Rough figures, taken from calculations and perturbed at random.

The predicted separation work for the NiGe (101) [Pnma]/Mg₂Si (111) [Fm3̄m] interface (remark: this method failed a lab check: work of separation), using approximate r2SCAN+rVV10, is 2.07 J m-2.
The entry for the B-on-Ga or B-on-In substitutional defect at the interface of In₀.₂₅Ga₀.₇₅As on (001) GaAs (1.56×10¹⁴ per cm²) records the approximate HSE06 hybrid DFT change in the band discontinuities ΔEv and ΔEc (In₀.₂₅Ga₀.₇₅As minus GaAs) as about 0.00 eV.
Density functional theory with approximate PBE0 puts the trap level Et − Ev (-1/-2) for C on O's site next to N on O's site in alpha-Al2O3 (R-3c) at 5.7 eV.
According to approximate HSE06 hybrid DFT, the trap level Et − Ev (0/-1) for F on O's site next to F on O's site in monoclinic ZrO2 (P21/c) (remark: at or just beyond a band edge in HSE06) equals 5.5 eV.
Going by approximate HSE06 hybrid DFT, the conduction-band edge of Ge above that of Si for the Ge/Si(001) interface should be about 0.4 eV.
[approximate r2SCAN with HSE06 band edges] The EF − Ev at the interface for a crystalline Hf₃WN₄ gate on a-ZrO₂, interfacial oxygen 4.5 nm⁻² (remark: a learned potential made the glass; doubtful) is about 3.98 eV.
The short answer is that the approximate r2SCAN+rVV10 separation work for the Ni₃S₂ (101̄1) [R32]/Cu₂CdSnTe₄ (001) [I4̄2m] interface (remark: this method failed a lab check: work of separation) is 0.3 J m-2.
With approximate r2SCAN meta-GGA, the binding energy (energy released on pairing) for Ga_Si× + Hᵢ• → (Ga_Si–Hᵢ)• for a defect pair of a Ga substitutional on Si and a H interstitial defect (Ga_Si–Hᵢ) in quartz (silicon(IV) oxide) (P3₂21) is about 0.40 eV.
For AlP/AlₓGa₁₋ₓP (x = 0.75), strained to Al₀.₇₅Ga₀.₂₅P (001), the valence-band edge of the first layer above that of the second layer at the approximate HSE06 + spin-orbit coupling level of theory is -0.11 eV.
The approximate r2SCAN meta-GGA result for the dopant energy at the interface relative to that in bulk In₀.₂₅Ga₀.₇₅N of Sb substituting for N at the In₀.₂₅Ga₀.₇₅N/GaN(0001) heterointerface (2.85×10¹⁴ per cm²) is about -0.1 eV.
Property: binding energy (energy released on pairing) for N_C• + N_C• + e⁻ → (N_C–N_C)•; system: a defect pair of a N substitutional on C and a N substitutional on C (N_C–N_C) in 4H-carborundum (remark: N_C–N_C(+1) may not be converged); approximate HSE06 hybrid DFT value: -0.38 eV.
The approximate r2SCAN meta-GGA value of the energy barrier for migration within the (0 0 1) plane for migration of the B interstitial in wurtzite aluminium nitride (triply positive) is 1.74 eV.
For N substituting for P at the In₀.₅Al₀.₅P/In₀.₅Ga₀.₅P(001) heterointerface (1.55×10¹⁴ per cm²), the energy change on moving the impurity from the interior of In₀.₅Ga₀.₅P to the interior of In₀.₅Al₀.₅P at the approximate HSE06 hybrid DFT level of theory is about -0.63 eV.
Property: binding energy (energy released on pairing) for C_Si× + Cuᵢ• → (C_Si–Cuᵢ)•; system: a defect pair of substitutional C and a Cu interstitial defect (C_Si–Cuᵢ) in elemental silicon-I; approximate r2SCAN meta-GGA value: about -0.13 eV.
What does approximate HSE06 hybrid DFT give for the binding energy (energy released on pairing) for neutral pair from neutral constituents of a defect pair of a S substitutional on C and a H interstitial defect (S_C–Hᵢ) in 4H-carborundum? 2.75 eV.
For a defect pair of a Mg substitutional on In and a Sn substitutional on In (Mg_In–Sn_In) in cubic diindium trioxide, approximate HSE06 hybrid DFT gives the binding energy (energy released on pairing) for neutral pair from neutral constituents as about 1.95 eV.
